Estimates, from a fitted model

Columns: ML-estimated linear thermal expansion coefficient [10⁻⁶/K]; ML-estimated melting point [kelvins]; ML-estimated Debye temperature Θ_D [K]; ML-estimated formation enthalpy [eV/atom]; ML-estimated thermal conductivity [W/(m K)]
Fe2 Se9 Y4: 11 1615 237 -1.5 1.70
B2 Ga2 Ho1: 11 1657 423 -0.52 27.4
Li1 O8 Te2 Yb1: 9 1490 401 -2.0 4.14
Hf0.1Ta0.9C0.94: 7.0 3886 586 -0.77 35.6
Ba2 Dy1 O6 P1: 9 2165 439 -3.4 2.72
Fe1.97Cr0.03N0.658C0.262: 18 1323 458 -0.04 6.0
CeC: 9 2133 286 -0.47 10.6
B2 Ba5 Nb1 Nd1 O12: 12 1877 321 -3.2 1.12
O3 Rh1 Sr1 (space group Cmcm, No. 63): 11 1682 415 -1.9 2.91
Sm3Hg2N12: 15 970 268 -0.16 2.62
La0.94Mn0.06N0.935: 10 2063 336 -1.6 3.01
Mo1 O8 P2: 13 977 448 -2.2 5.0
CuF (space group F-43m): 10 867 225 -1.2 2.11
Al2.01SiO4.43F1.41H0.59: 7.4 1517 802 -3.3 6.4
Be1 Co1 Cr1 Ni1: 13 1574 477 -0.13 15.9
SrGdNiS4: 14 1494 281 -1.7 1.39
Bi0.8As0.2 (space group R-3m): 13 588 133 0.00 4.89
Cu1.92Tl0.08S5: 14 741 285 -0.13 2.07
TaCo: 8 2042 334 -0.23 21.0
Cr0.4Pt0.6: 10 1963 346 -0.24 29.4
Li2.9Fe0.1N: 22 1085 636 -0.45 5.2
B3 Ca4 In1 O10: 8 1747 501 -3.0 2.38
Br1 N1: 41 237 117 0.23 2.03
C2 Ge1 Zr3: 7.5 2665 560 -1.0 27.0
TeSi2 (space group I4/mmm): 12 1090 252 -0.08 8.9
Ag3Al: 19 1128 228 -0.09 134
Fe1.9Ir0.1N0.658B0.262: 13 1427 443 -0.16 6.2
BaLiBr2.8S0.002O0.098: 39 912 192 -2.3 0.63
Sr6S23: 17 861 255 -1.1 1.24
Ni0.57Fe0.43: 11 1578 422 -0.06 94
EuO2: 12 2088 386 -2.9 5.4
Al1 C2 Mo2 Nb1: 8 2352 518 -0.42 15.5